Estimated by a model fitted to DFT

- α-GaN, Sn substituting for Ga next to an interstitial F atom: estimated HSE06 binding energy when E_F lies at the conduction band's bottom 0.62 eV
- Si (Fd-3m), vacancy-mediated silver diffusion, diamond-cubic, on Si's site, paired with a vacancy of Si, charge 0: ML-HSE06 hopping barrier for long-range diffusion 1.48 eV
- ferroelectric orthorhombic HfO2, interstitial F next to interstitial H: estimated HSE06 (remark: shallow levels aren't counted) transition level above valence band (+1/0) 0.91 eV
- θ-Al2O3, Zr_Al-Ni_i complex: ML-predicted HSE06 binding energy (positive if they attract) (between neutral defects) 0.73 eV
- beta-Si3N4 (P63/m), Na on Si's site next to interstitial vanadium (V, which isn't a vacancy): ML-estimated HSE06 binding energy (positive if they attract) (Na_Si(-3) + vanadium_i(0) → Na_Si–vanadium_i(-3)) 0.9 eV
- c-In2O3, nearest-neighbour configuration of the Mo_In substitutional defect and a vacancy left by a missing O atom: ML-predicted HSE06 (remark: shallow levels aren't counted) +5/+4 level, VBM-referenced 0.98 eV
- tetragonal SrTiO3, Zn occupying one Sr site next to Cl on the O sublattice: ML-HSE06 binding energy (positive if they attract) (Cl_O(+1) + Zn_Sr(-2) → Cl_O–Zn_Sr(-1)) 0.47 eV
- cubic Y2O3, nearest-neighbour pair of an interstitial Co atom and Mo substituting for Y: ML-estimated HSE06 binding energy of the +1 complex 0.63 eV
- rutile GeO2, single Li atom replacing Ge adjacent to a vacant O site: ML-predicted HSE06 binding energy of the +1 complex 2.09 eV
- rutile TiO2, C_i defect as a nearest neighbour of the Zn-on-Ti substitution: ML-estimated HSE06 (remark: shallow levels aren't counted) -1/-2 level relative to the VBM 2.86 eV
- 4H-SiC (P63mc), interstitial H as a nearest neighbour of an extra Be atom between lattice sites: surrogate HSE06 neutral complex dissociation energy 2.02 eV
- 2H-WSe2 (P63/mmc), substitutional indium on the tungsten sublattice next to zinc on the tungsten site: estimated HSE06 reaction energy gain for In_W(-2) + Zn_W(-1) → In_W–Zn_W(-3) -0.35 eV
- rhombohedral LaAlO3, interstitial Mn in the +2 charge state: ML-predicted r2SCAN migration enthalpy 1.55 eV
- zinc-blende GaAs, Sc atom occupying a Ga site next to a Li interstitial: ML-estimated HSE06 binding energy with the Fermi level at mid-gap 0.07 eV
- rutile SnO2, Mn on Sn's site next to P on O's site: ML-estimated HSE06 complex binding energy for total charge 0 1.04 eV
- ZnTe, Au atom at an interstitial site with charge -1, zinc-blende: ML-estimated r2SCAN migration energy 0.7 eV
- zinc-blende SiGe (F-43m), Ga-on-Si substitution adjacent to one Fe atom in an interstitial position, an ordered alloy: ML-predicted HSE06 binding energy of the complex formed via Ga_Si(-1) + Fe_i(0) → Ga_Si–Fe_i(-1) 0.05 eV
- wurtzite ZnO, nearest-neighbor pair of a Zn atom at an interstitial site and a Nb_Zn substitution: ML-HSE06 E_B (neutral) 0.14 eV
- hafnon, HfSiO4, arsenic atom occupying a silicon site beside an arsenic atom occupying a silicon site: ML-predicted HSE06 (remark: shallow levels aren't counted) +2/0 level relative to the VBM 4.15 eV
- HfZrO4 (Pc), Ti on Hf's site next to interstitial F, an ordered alloy: ML-predicted HSE06 binding energy (positive if they attract) (Ti_Hf(-1) + F_i(-1) → Ti_Hf–F_i(-2)) 0.06 eV
- β-Ga2O3 (C2/m), Si on Ga's site next to interstitial Cr: surrogate HSE06 binding energy (positive if they attract) (Fermi level at the conduction band's bottom) 0.04 eV
- α-quartz SiO2, Fe on Si's site next to Y on Si's site: estimated HSE06 binding energy (positive if they attract) (Fe_Si(0) + Y_Si(0) → Fe_Si–Y_Si(0)) 1.04 eV
- C (Fd-3m), Al on C's site next to Pd on C's site: ML-HSE06 binding energy (positive if they attract) (Al_C(-1) + Pd_C(-2) → Al_C–Pd_C(-3)) -0.91 eV
- wurtzite AlN (P63mc), nearest-neighbor pair of scandium in place of one aluminum atom and gallium on the nitrogen site: ML-HSE06 reaction energy gain for Ga_N(+2) + Sc_Al(0) → Ga_N–Sc_Al(+2) 0.57 eV